compound; symmetry; theory; conduction spin splitting [meV]
PbCa₆O₁₀; R3̄m, #166; ML-r²SCAN+SOC; 0.0
CsFeH₄; Pnma, #62; ML-r²SCAN+SOC; 0.0
Ag₂GaSbO₄; P6₃mc, #186; ML-r²SCAN+SOC; 0.1
Bi₂NbO₄Cl₃; P2₁/m, #11; ML-r²SCAN+SOC; 0.0
Rb₄AgI₃; Cmmm, #65; ML-r²SCAN+SOC; 0.0
LaYAl2O6; Pmc21; ML-r²SCAN+SOC; 0.1
RaAl₂Te₂Se₂; Cccm, #66; ML-r²SCAN+SOC; 0.0
potassium strontium sulfate (K₂Sr(SO₄)₂); R3̄m, #166; ML-r²SCAN+SOC; 0.0
Cs2ZnSnO4; P1; ML-r²SCAN+SOC; 0.0
FrY(SeO₄)₂; R3m, #160; ML-r²SCAN+SOC; 0.0
C₄H₁₄Mo₂N₂Se₅; Pccn, #56; ML-r²SCAN+SOC; 0.0
CsRbLaMg₃Cl₁₁; P1, #1; ML-r²SCAN+SOC; 7.2